# Estimates from a network trained on simulations for possibly hypothetical materials

Cr4GaC2P (P-6m2) by ML-r²SCAN → bulk modulus 145 GPa
At2Ca3Co2MgO12 (No. 6) by ML-PBEsol+U → electronic permittivity 8.7